# Learned estimates of DFT results

Calculations on a neutral Ag vacancy defect in Li₇Ni₂Ag₂GaAs₄ (P1) with ML-r2SCAN+rVV10 yield a change in total supercell magnetisation on introducing a vacancy of 0.005 μB.